* AlN2 [Immm, no. 71]: ML-r2SCAN meta-GGA volume 9.1 Å³/atom
* Pd3RuIn4 [R3, no. 146]: ML-r2SCAN meta-GGA volume 18 Å³/atom
* Pt8InGa2 [C2/m, no. 12]: ML-r2SCAN meta-GGA volume 16 Å³/atom
* Fe2BePt [Fm-3m, no. 225]: ML-r2SCAN+rVV10 volume 12 Å³/atom
* SeGdO2(O2) [P2_1/m, no. 11]: ML-r2SCAN+rVV10 volume 14 Å³/atom
* InGa2AlO6 [Pna2_1, no. 33]: ML-HSEsol volume 11 Å³/atom
* Sr2CoNiO6 [P-1, no. 2]: ML-r2SCAN+U volume 11 Å³/atom
* CuGe2 [Fm-3m, no. 225]: ML-r2SCAN meta-GGA volume 17 Å³/atom
* magnesium fluorosulfate (MgS2O6F2) [P-6c2, no. 188]: ML-r2SCAN+D4 volume 14 Å³/atom
* NaYMo2C4 [R-3, no. 148]: ML-r2SCAN meta-GGA volume 14 Å³/atom
* Sr6TeSe2S3 [P-43m, no. 215]: ML-r2SCAN+rVV10 volume 30 Å³/atom
* AgVO(SeO3)2 [Cmcm]: ML-r2SCAN+rVV10 volume 13 Å³/atom